# Properties predicted by machine learning for possibly hypothetical materials (not simulated directly)

1. non-crystalline Ag23Sb3S41Te33: ML-r2SCAN+rVV10 (remark: a learned potential made the glass) density 5.43 g/cm³